Learned estimates of DFT results for real and hypothetical materials (not simulated directly):

With ML-r²SCAN, we obtain for a-Sn0.81In0.1Zn0.06Al0.03O1.88 (remark: a learned potential made the glass) a static dielectric constant of 15. Calculations on amorphous hafnium silicon aluminum oxynitride (Si/(Hf+Si+Al) = 0.29, Al/(Hf+Si+Al) = 0.28, N/(N+O) = 0.2) with ML-r²SCAN (remark: a learned potential made the glass) yield a static dielectric constant of 12. Calculations on a-Mg0.42Si0.4Te0.1Nb0.08O1.62 with ML-r²SCAN (remark: a learned potential made the glass) yield a static dielectric constant of 9. With ML-r²SCAN, we obtain for amorphous C53Ni27Ta20 oxide (remark: a learned potential made the glass) a static dielectric constant of 9. Calculations on a-Al0.67Si0.22B0.11O1.61 with ML-r²SCAN (remark: a learned potential made the glass) yield a static dielectric constant of 6.8. With ML-r²SCAN, we obtain for amorphous aluminum tantalum silicon oxynitride (Ta/(Al+Ta+Si) = 0.25, Si/(Al+Ta+Si) = 0.21, N/(N+O) = 0.9) (remark: a learned potential made the glass) a static dielectric constant of 14. With ML-r²SCAN, we obtain for amorphous Si82Al18 oxynitride with 20% N (remark: a learned potential made the glass) a static dielectric constant of 5.2. Calculations on amorphous N74Zr26 oxynitride with 43% N with ML-r²SCAN (remark: a learned potential made the glass) yield a static dielectric constant of 11. Calculations on amorphous Si76Ca24 oxynitride with 60% N with ML-r²SCAN (remark: a learned potential made the glass) yield a static dielectric constant of 9. Calculations on a-B0.55Si0.2Ga0.17Al0.08O1.6 with ML-r²SCAN (remark: a learned potential made the glass) yield a static dielectric constant of 4.6. Calculations on amorphous Si84N16 oxynitride with 29% N with ML-r²SCAN (remark: a learned potential made the glass) yield a static dielectric constant of 5.7. Calculations on a-Ga0.24Ge0.03Te0.19Se0.54 with ML-r²SCAN (remark: a learned potential made the glass) yield a static dielectric constant of 16.